Surrogate-model predictions

P6/mmm VB2(10-11) on Im-3m V(100) | ML-r2SCAN+rVV10 | work of separation 4.38 J/m²
Si (111) [Fd-3m] on InVO4 (010) [Cmcm] | ML-r2SCAN+rVV10 | work of separation 2.27 J/m²
Fm-3m CaF2(110) on Pnnm FeAs2(010) | ML-r2SCAN+rVV10 | work of separation 0.29 J/m²
Co (111) [Fm-3m] on OsAl2 (001) [I4/mmm] | ML-r2SCAN+rVV10 (remark: this method failed a lab check: work of separation) | work of separation 3.49 J/m²
Tb (0001) [P63/mmc] on SrSe (100) [Fm-3m] | ML-r2SCAN+rVV10 (remark: this method failed a lab check: work of separation) | work of separation 0.81 J/m²
Ta3B2 (100) [P4/mbm] on NiS (11-20) [R3m] | ML-r2SCAN+rVV10 | work of separation 3.33 J/m²
MoP (10-11) [P-6m2] on Ga (100) [Cmce] | ML-r2SCAN+rVV10 | work of separation 2.45 J/m²
NiAl (110) bonded to Ta2C (0001) | ML-r2SCAN+rVV10 (remark: this method has passed no lab check, and failed one on pairs that react) | work of separation 4.5 J/m²
Nb4N5 (100) [I4/m] on PrBr3 (11-20) [P63/m] | ML-r2SCAN+rVV10 (remark: this method failed a lab check: work of separation) | work of separation 0.73 J/m²
Y2C3 (110) [I-43d] on ScPd3 (110) [Pm-3m] | ML-r2SCAN+rVV10 | work of separation 3.36 J/m²
P4mm BaTiO3(100) on Pnma Sb2Se3(101) | ML-r2SCAN+rVV10 | work of separation 0.5 J/m²
Ti3O (10-10) [P-31c] on Ni3Si (100) [Pm-3m] | ML-r2SCAN+rVV10 | work of separation 4.77 J/m²
GaN (110) [F-43m] on SnS2 (0001) [P-3m1] | ML-r2SCAN+rVV10 | work of separation 0.39 J/m²
TmMg (100) [Pm-3m] on BiOF (001) [P4/nmm] | ML-r2SCAN+rVV10 (remark: this method failed a lab check: work of separation) | work of separation 2.49 J/m²
CuAl2 (211) [I4/mcm] on Ta2GaC (0001) [P63/mmc] | ML-r2SCAN+rVV10 | work of separation 4.07 J/m²
V8N (100) [P42/mnm] on PrCd (100) [Pm-3m] | ML-r2SCAN+rVV10 | work of separation 3.15 J/m²
HoMg (110) [Pm-3m] on Tm2O3 (110) [Ia-3] | ML-r2SCAN+rVV10 (remark: this method failed a lab check: work of separation) | work of separation 2.66 J/m²
Pm-3m LiTl(100) on Pm-3m HoRh(111) | ML-r2SCAN+rVV10 | work of separation 2.22 J/m²
Ama2 Sr2GeSe4(010) on F-43m NbFeSb(110) | ML-r2SCAN+rVV10 | work of separation 1.38 J/m²
FeCo (110) [Pm-3m] on NaTmS2 (10-14) [R-3m] | ML-r2SCAN+rVV10 (remark: this method failed a lab check: work of separation) | work of separation 1.72 J/m²
LaNi2 (100) [Fd-3m] on ScPt3 (100) [Pm-3m] | ML-r2SCAN+rVV10 | work of separation 3.66 J/m²
Nb3Sn (111) [Pm-3n] on Cu2GeTe3 (101) [Imm2] | ML-r2SCAN+rVV10 | work of separation 3.1 J/m²
AlAs (100) [F-43m] on BaMg2Sb2 (0001) [P-3m1] | ML-r2SCAN+rVV10 | work of separation 1.09 J/m²
ZnF2 (100) [P42/mnm] on ZnSb2O6 (100) [P42/mnm] | ML-r2SCAN+rVV10 | work of separation 2.21 J/m²